Machine-learning estimates, not calculations

Calculations on a N–Cl defect pair (N_O–Cl_i) in baddeleyite (ZrO2) with ML-predicted HSE06 hybrid DFT (remark: shallow levels aren't counted) yield a charge-state transition level (0/2+) referenced to the VBM of 1.9 eV.

With ML-HSE06 hybrid DFT, we obtain for a Ge–Mn defect pair (Ge_Si–Mn_i) in diamond cubic Si (remark: shallow levels aren't counted) a charge-state transition level (0/1+) referenced to the VBM of 1 eV.

Calculations on a B–I defect pair (B_Hf–I_O) in HfO2 in Pca2_1 with ML-estimated HSE06 hybrid DFT (remark: shallow levels aren't counted) yield a charge-state transition level (0/2+) referenced to the VBM of 1.53 eV.

With ML-predicted HSE06 hybrid DFT, we obtain for a Na–Zn defect pair (Na_In–Zn_In) in cubic In2O3 (remark: shallow levels aren't counted) an acceptor ionization energy (1-/0) of 1.05 eV.

With surrogate HSE06 hybrid DFT, we obtain for a Sc–Cu defect pair (Sc_Al–Cu_i) in alpha-Al2O3 (remark: shallow levels aren't counted) a charge-state transition level (1-/1+) referenced to the VBM of 6.77 eV.

Calculations on Ag on Si's site next to Al on C's site in 4H-SiC in P63mc with surrogate HSE06 hybrid DFT (remark: shallow levels aren't counted) yield a charge-state transition level (3-/2-) referenced to the VBM of 2.77 eV.

Calculations on a Zn–Zn defect pair (Zn_Si–Zn_Si) in alpha-quartz SiO2 with ML-predicted HSE06 hybrid DFT (remark: shallow levels aren't counted) yield a charge-state transition level (2-/1-) referenced to the VBM of 3.03 eV.

With ML-HSE06 hybrid DFT, we obtain for P on Sn's site next to interstitial O in rutile SnO2 in P42/mnm (remark: shallow levels aren't counted) a charge-state transition level (2+/3+) referenced to the VBM of 0.2 eV.